Machine-learning estimates for possibly hypothetical materials:

According to ML-DFT (r2SCAN), Rh3S8 [P2_1/c] (remark: without LO-TO splitting) has a highest phonon wavenumber at q = 0 (without LO–TO splitting) of 470 cm⁻¹.

According to ML-r2SCAN+U+rVV10, V7Be2MnSiO15 [P1] has an estimated energy gap of 0.79 eV.

According to ML-r2SCAN+rVV10 with HSE06 band edges, a cubic NaBr (100)/orthorhombic NdGaO3 (100) junction (remark: 4f levels left out) has a valence band step from the substrate to the film of 0.54 eV.

According to ML-hybrid DFT (HSE06), VPr2SbO8 [I-4m2] has an electronic dielectric constant of 3.49.

According to an ML model of a learned potential, melt-quenched amorphous Ge0.3Si0.23Se0.36S0.11 has a mass density (ρ) of 3.61 g/cm³.

According to ML-r2SCAN+rVV10, monolayer ZrSe2 on Ag(111) has an unrelaxed work of adhesion of 0.84 J/m2.

At the ML-hybrid DFT (HSE06) level, a gallium-on-scandium substitution (GaSc) in ScBiTe3 [R3m] (remark: further charges may be stable) shows a (1+/0) thermodynamic transition level above the valence band edge of 0.01 eV.

At the ML-hybrid DFT (HSE06) level, dysprosium oxysulfide [P-3m1] shows an electronic dielectric constant of 4.54.

According to ML-DFT (r2SCAN), Be3(BO3)(OH)3 [P63/m] has a static relative permittivity of 5.35.

According to ML-r2SCAN+rVV10, F10H10Sb8 [P21/c] has a hole effective mass of 0.99 m_e.

According to ML-PBEsol + SOC, Mo4PrLaC2 [P4/mmm] has an electrical resistivity at 300 K of 52 μΩ-cm.

At the ML-DFT (r2SCAN) level, EuCoSi4GeIr [P63/mmc] shows a ħω_p of 3.24 eV.